Machine-learning estimates, not calculations

A nearest-neighbor pair of C in place of one O atom and Be at a Zn site in zincite (ZnO) was studied in surrogate HSE06 (remark: shallow levels aren't counted), where its ε(0/-1) − E_V equals 2.07 eV. Ga on La's site next to Y on La's site in hexagonal La2O3 (space group P-3m1) was studied in ML-estimated HSE06 (remark: shallow levels aren't counted), where its energy of the +1/0 transition above the valence band top equals 0.54 eV. Nb on Ca's site next to a vacancy of F in fluorite CaF2 was studied in estimated HSE06 (remark: shallow levels aren't counted), where its transition level above valence band (+3/+2) equals 3.8 eV. Within ML-estimated HSE06, the C vacancy immediately neighbouring substitutional Ti on the C site in diamond (remark: shallow levels aren't counted) is found to have a +1/0 level relative to the VBM of 0.32 eV. F on Si's site next to Ga on Si's site in 4H-SiC was studied in estimated HSE06 (remark: shallow levels aren't counted), where its E(+2/+1) − E_VBM equals 0.77 eV. Within ML-estimated HSE06, Te occupying one O site paired with a single H interstitial at nearest-neighbour distance in monoclinic HfO2 (remark: shallow levels aren't counted) is found to have a (+5/+3) level measured from the valence band maximum of 1.05 eV. The Sr_Si substitutional defect with Mn at an interstitial site as its nearest neighbour in SiGe, ordered as zinc blende (the real alloy is random) was studied in ML-estimated HSE06 (remark: shallow levels aren't counted), where its ε(+1/0) above the valence band maximum equals 0.26 eV. Within ML-HSE06, Zn in place of one Ga atom beside Sb substituting for Ga in zinc-blende GaP (remark: shallow levels aren't counted) is found to have a position of the +1/-1 level above the VBM of 1.6 eV.